These calculated values have been blurred a little, so none is exact

InP (F-43m), interstitially diffusing Hf in charge state +4, zinc-blende by approximate r2SCAN -> rate-limiting migration barrier (in all three dimensions) 2.32 eV
AlAs (F-43m), titanium hopping via vacancies, zinc-blende, on Al's site, paired with a vacancy of Al, charge -2 by approximate r2SCAN -> migration enthalpy (in all three dimensions) 1.77 eV
monoclinic ZrO2 (P21/c), F_i interstitial beside substitutional Si on the Zr sublattice by approximate HSE06 (remark: Si_Zr–F_i(+1) can rearrange into a lower defect; Si_Zr–F_i can rearrange into a lower defect; the host may rearrange around Si_Zr–F_i(+1); the host may rearrange around Si_Zr–F_i(+2)) -> thermodynamic charge transition level (+2/+1) from the valence band -0.01 eV
cubic Y2O3, complex of a vacant oxygen site and a H_i interstitial by approximate HSE06 -> association energy for v_O(+2) + H_i(+1) → v_O–H_i(+3) -0.73 eV
silicon, Sb_Si-V_Si complex by approximate HSE06 (remark: at or just beyond a band edge in HSE06) -> ε(+2/+1) above the valence band maximum 0.02 eV
β-Si3N4, Ge on Si's site next to interstitial H by approximate HSE06 -> pair binding energy at total charge -1 0.45 eV
HfZrO4 (Pc), first-neighbour pair formed by Sr occupying one Hf site and a single Y atom replacing Zr, an ordered alloy by approximate HSE06 -> charge-conserving binding energy for Sr_Hf(-2) + Y_Zr(-1) → Sr_Hf–Y_Zr(-3) -0.14 eV
zinc-blende GaP, P vacancy beside Cd in place of one Ga atom by approximate HSE06 (remark: v_P can rearrange into a lower defect) -> energy released by the reaction Cd_Ga(-1) + v_P(-1) → Cd_Ga–v_P(-2) 0.08 eV
monoclinic HfO2 (P21/c), complex of C on the O site and Sr on the Hf site by approximate HSE06 (remark: the host may rearrange around C_O–Sr_Hf(+1)) -> binding energy of the pair in charge state +1 2.39 eV
BeO (P63mc), Pd interstitial, q = 0, wurtzite by approximate r2SCAN -> energy barrier for diffusion (excluding formation) (within the (0 0 1) plane) 0.54 eV
4H-SiC (P63mc), C atom occupying a Si site paired with Sc in place of one Si atom by approximate HSE06 -> position of the +1/0 level above the VBM 0.19 eV
B4 ZnO, N_O-V_O pair by approximate HSE06 -> transition level for +2/+1 relative to the VBM 0.45 eV
diamond, interstitial H atom and a vacancy on the C sublattice on neighbouring sites by approximate HSE06 -> neutral binding energy 6.42 eV
zinc-blende GaSb, Si_Ga bound to a nearest-neighbour Ga vacancy, q = -2 by approximate HSE06 -> diffusion barrier (in all three dimensions) 1.99 eV
fluorite-type CoSi2, Mo on the Co site paired with a Co vacancy by approximate r2SCAN -> diffusion barrier (in all three dimensions) 2.53 eV
wurtzite AlN, Ti-on-Al substitution as a nearest neighbour of Ge substituting for Al by approximate HSE06 -> binding energy (positive if they attract) (Ge_Al(-1) + Ti_Al(0) → Ge_Al–Ti_Al(-1)) 0.87 eV
alpha-quartz GeO2 (P3121), nearest-neighbour pair of one N atom in place of a host O atom and N substituting for O by approximate HSE06 -> binding energy (positive if they attract) (N_O(0) + N_O(+1) → N_O–N_O(+1)) 2.99 eV
bixbyite In2O3, nearest-neighbour pair of W substituting for In and C at a site normally held by O by approximate HSE06 (remark: C_O–W_In(+7) has rearranged away from the named sites; the host may rearrange around C_O–W_In(+7); C_O–W_In(+7) may not be converged; the host may rearrange around C_O(+4); a level of C_O–W_In may be missing) -> binding energy of the pair in charge state +7 -4.12 eV
wurtzite GaN, Ca_Ga-V_Ga complex by approximate HSE06 (remark: the host may rearrange around Ca_Ga–v_Ga(-1); Ca_Ga–v_Ga can rearrange into a lower defect) -> transition level above valence band (-1/-3) 2.27 eV
Y3Al5O12 (Ia-3d), Ge migration by the interstitial mechanism, garnet, charge +4 by approximate HSE06 (remark: r2SCAN's barrier changed by -0.59 eV from the smaller supercell to the larger, so it may not be converged in the cell's size; In r2SCAN a form with the displaced host atom further from the guest, or the host further rearranged, lies up to 0.6 eV below the lowest compact form) -> migration barrier (in all three dimensions) 1.67 eV
α-Al2O3 (R-3c), C_O-H_i pair by approximate HSE06 (remark: C_O–H_i(+7) may not be converged; C_O(+6) may not be converged) -> binding energy of the pair in charge state +7 -2.4 eV
zinc-blende GaAs, single Mg atom replacing Ga immediately neighbouring one Si atom in place of a host As atom by approximate HSE06 -> Fermi-level-dependent binding energy at the valence band's top 0.04 eV
β-Ga2O3, nitrogen substituting for oxygen by approximate HSE06 -> +4/+2 level, VBM-referenced 0.98 eV
α-quartz SiO2 (P3221), As_Si-Mg_Si pair by approximate HSE06 -> binding energy (positive if they attract) (As_Si(+1) + Mg_Si(-2) → As_Si–Mg_Si(-1)) 2.99 eV
2H-MoS2 (P63/mmc), oxygen atom occupying a sulfur site next to substitutional titanium on the molybdenum sublattice by approximate HSE06 -> reaction energy gain for O_S(0) + Ti_Mo(-2) → O_S–Ti_Mo(-2) 0.25 eV
BN (F-43m), nearest-neighbour configuration of C substituting for N and the O-on-N substitution by approximate HSE06 (remark: at or just beyond a band edge in HSE06) -> (0/-2) level measured from the valence band maximum 5.53 eV
hafnon (HfSiO4), phosphorus in place of one silicon atom by approximate HSE06 (remark: some electrons of P_Si(-3) may be the host's own; some electrons of P_Si(-5) may be the host's own; P_Si(-5) may not be converged) -> ε(-3/-5) referenced to the valence band edge 6.94 eV
InGaZnO<sub>4</sub> (indium gallium zinc oxide) (P2/m, #10), migration of the vanadium interstitial, ordered crystalline, q = +2, unpaired electrons: 3 by approximate r2SCAN meta-GGA (remark: In r2SCAN a form with the displaced host atom further from the guest, or the host further rearranged, lies up to 0.3 eV below the lowest compact form; At the lowest form or the saddle a carrier is only weakly bound, and spreads over much of the supercell) -> migration barrier (along [0 1 0]) 1.22 eV
zinc-blende BAs, Be_B-V_As pair by approximate HSE06 (remark: Be_B–v_As(-1) can rearrange into a lower defect; Be_B–v_As can rearrange into a lower defect) -> location of ε(0/-1) above the valence band edge 1.5 eV
zinc-blende CdTe, Ag at a site normally held by Cd and a vacancy left by a missing Cd atom on neighbouring sites by approximate HSE06 (remark: Ag_Cd–v_Cd can rearrange into a lower defect) -> transition level above valence band (-1/-2) 1.02 eV
ZnS (F-43m), interstitial Al atom, q = +1, zinc-blende by approximate r2SCAN -> energy barrier for diffusion (excluding formation) (in all three dimensions) 1.24 eV
zircon (ZrSiO4), 1NN complex of La occupying one Zr site with the F-on-O substitution by approximate HSE06 -> pair binding energy at total charge +1 0.5 eV